Estimated by a model fitted to DFT

bixbyite Y₂O₃ in Ia3̄, Nᵢ migration, charge state -1 by ML-HSE06 → migration barrier 1.56 eV
4H-SiC, N at the C position next to interstitial K by estimated HSE06 → pairing energy (Fermi energy at mid-gap, energy cost of separating the pair) -0.48 eV
GaN, Mn at the Ga position next to Sb at the Ga position by ML-estimated HSE06 → pairing energy (Fermi energy at the valence band edge, energy cost of separating the pair) -1.07 eV
BN in F-43m, Cu on B's site next to Si on N's site by ML-predicted HSE06 (remark: shallow levels aren't counted) → ε(2-/-) − E_v 3.73 eV
tetragonal SrTiO₃ in I4/mcm, Baᵢ migration, charge state +2 by ML-estimated r²SCAN → migration barrier 1.57 eV
MgO, As at the O position next to Ga at the Mg position by ML-predicted HSE06 (remark: shallow levels aren't counted) → ε(4+/6+) − E_v 0.1 eV
low quartz (SiO₂), vacancy on the Si sublattice next to interstitial N by ML-predicted HSE06 → pairing energy (V_Si⁰ + Nᵢ⁻ → (V_Si–Nᵢ)⁻, energy cost of separating the pair) 4.91 eV
alpha-Al2O3 in R-3c, S on O's site next to interstitial F by estimated HSE06 (remark: shallow levels aren't counted) → ε(2+/3+) − E_v 1.28 eV